Estimates, from a fitted model

For each compound: ML-estimated total thermal conductivity [W m⁻¹ K⁻¹]; ML-estimated θ_D [K]; ML-estimated rigidity modulus [GPa]; ML-estimated atomic volume [Å³]
KGd2Mo2HO9 = 1.73 344 36.7 13.88
LiBiS = 5.1 182 14.9 22.8
Tl7AgSn2S8 = 0.356 135 9.1 27.2
DyAgAs2 = 16.8 257 40.9 20.2
Al2Ni3P4 = 11.0 465 65 13.80
As4V5 = 4.87 397 73 15.25
Zr1.12Ir0.98Sb0.54Sn0.36 = 6.0 268 68 19.89
CaSiP2O8 = 3.79 649 64 11.07
LiCuAs2 = 11.2 282 25.2 17.58
HgBa3O3.6Se0.4 = 1.02 215 24.7 22.3
Y2CK2O2 = 2.41 374 38.2 19.14
Mg2Ge0.35Si0.65 = 3.98 533 47.4 21.4
CuCr1.19Sn0.81S4 = 1.35 310 35.3 18.49
Y3Ho3Er2O12 = 3.90 423 71 14.51
Sr3Sn2Bi4 = 7.3 154 16.8 33.6
cubic Sr0.2Cd0.8F2 (Fm-3m) = 1.60 321 30.8 13.60